Surrogate-model predictions

{"formula": "monoclinic HfO2", "case": "nearest-neighbor pair of a Cu interstitial and interstitial Be", "xc": "ML-HSE06", "binding energy (attraction positive) for Be_i(-2) + Cu_i(-1) → Be_i–Cu_i(-3) [eV]": 0.38}